Values estimated by a neural network for real and hypothetical materials (not calculations):

Within ML-r²SCAN+rVV10 with HSE06 band edges, the hexagonal Hf(0001)/palmierite-type Sr3V2O8(0001) interface (remark: this method failed a lab check) is found to have an E_c − E_F at the interface of 0.5 eV.

Within ML-r²SCAN+rVV10 with HSE06 band edges, the fcc Ag(111)/cubic RbCl(110) interface (remark: this method failed a lab check) is found to have an E_c − E_F at the interface of 2.5 eV.

the C15 YPt2(100)/olivine-type BeAl2O4(101) interface was studied in ML-r²SCAN+rVV10 with HSE06 band edges (remark: this method failed a lab check), where its E_c − E_F at the interface equals 3.9 eV.

the rhombohedral SrSn2As2(0001)/orthorhombic Si2CN4(100) interface was studied in ML-r²SCAN+rVV10 with HSE06 band edges (remark: this method failed a lab check), where its E_c − E_F at the interface equals 3.0 eV.

the cubic Fe4N(110)/orthorhombic InGaN2(010) [wurtzite (10-10)] interface was studied in ML-r²SCAN+rVV10 with HSE06 band edges (remark: this method failed a lab check), where its E_c − E_F at the interface equals 0.0 eV.

Within ML-r²SCAN+rVV10 with HSE06 band edges, the cubic TaIr3(100)/zircon-type NbBO4(110) interface (remark: this method failed a lab check) is found to have an E_c − E_F at the interface of 0.6 eV.

Within ML-r²SCAN+rVV10 with HSE06 band edges, the cubic ScSb(100)/tetragonal ZnF2(100) interface (remark: this method failed a lab check) is found to have an E_c − E_F at the interface of 0.8 eV.

P4/mmm MnGa(001) on Pbcn MgTe2O5(110) was studied in ML-r²SCAN+rVV10 with HSE06 band edges (remark: this method failed a lab check), where its E_c − E_F at the interface equals 1.9 eV.

Fm-3m LuS(100) on Fm-3m CaO(100), fit 2 was studied in ML-r²SCAN+rVV10 with HSE06 band edges (remark: this method failed a lab check), where its E_c − E_F at the interface equals 1.0 eV.

the hexagonal BaAg5(10-10)/monoclinic ScAl3N4(010) [wurtzite (11-20)] interface was studied in ML-r²SCAN+rVV10 with HSE06 band edges (remark: this method failed a lab check), where its E_c − E_F at the interface equals 2.4 eV.

Within ML-r²SCAN+rVV10 with HSE06 band edges, the hexagonal Nb4AlC3(0001)/cubic Ca3BiN(100) interface, fit 2 (remark: this method failed a lab check) is found to have an E_c − E_F at the interface of 0.7 eV.

the rhombohedral PdCoO2(0001)/rhombohedral SnSb2Te4(0001) interface was studied in ML-r²SCAN+rVV10 with HSE06 band edges (remark: this method failed a lab check), where its E_c − E_F at the interface equals -0.1 eV.